Values estimated by a neural network for known or invented materials (not calculations):

| Formula | Symmetry | Method | Remark | Magnetization [T] |
|---|---|---|---|---|
| CrBaTeO<sub>6</sub> | C2, monoclinic | ML-r2SCAN | - | 0.013 |
| CuCo<sub>4</sub>Fe<sub>3</sub> | R-3m, rhombohedral | ML-revTPSS | - | 1.933 |
| AlCo<sub>5</sub>Zn<sub>4</sub> | P4/mmm, tetragonal | ML-r2SCAN | - | 0.002 |
| Pa<sub>3</sub>Ho<sub>2</sub>Ce<sub>3</sub>Ba<sub>6</sub>Sb<sub>5</sub>As<sub>12</sub> | P2/m, monoclinic | ML-r2SCAN+rVV10 | 4f moments left out | 0.019 |